Learned estimates of DFT results for possibly hypothetical materials (not simulated directly)

We ran ML-HSE06 on Sr2(BO3)Br in P-3m1 and found that its estimated energy band gap is 5.20 eV.
We ran ML-r2SCAN on Y5Ni2As in I4/mcm and found that its estimated energy band gap is 0.00 eV.